Estimates, from a fitted model

For each compound: ML-estimated band gap [eV]; ML-estimated modulus of elasticity [GPa]; ML-estimated bulk modulus [GPa]
BiSI0.04Cl0.96: 1.87, 36.5, 29.9
LiCdAs: 0.60, 81, 52
Mo0.19W0.81S2: 2.09, 103, 57
KBe4Ga5Se12: 2.82, 58, 39.7
Rb0.24Cs0.56Fe1.6SeS (I4/m): 0.81, 34.5, 24.3
Cs2Se: 3.26, 15.3, 13.8
ScCd4B3O10: 3.79, 108, 123
ClBr: 2.50, 11.9, 7.5
Lu0.5Pr0.5AsO4: 5.25, 146, 135
Cs2Bi0.32AgSb0.68Br6: 2.14, 23.2, 22.8
Te0.23Ti0.77O2: 3.01, 151, 123
MgTi2(VO5)2: 2.56, 150, 108
Ca3Pt2O5F4: 2.48, 119, 99
Be2HfS2Se2: 1.91, 83, 59
NaTl2BiCl6: 2.79, 22.4, 21.4
MgBeSnSe4 (Fdd2): 2.06, 51, 40.7